# Approximate values from a learned model for materials that may not exist

formula; symmetry; functional; remark; top optical phonon [cm⁻¹]
CH5FO4PGa; P2_12_12_1, #19; ML-r2SCAN+rVV10; without LO-TO splitting; 3476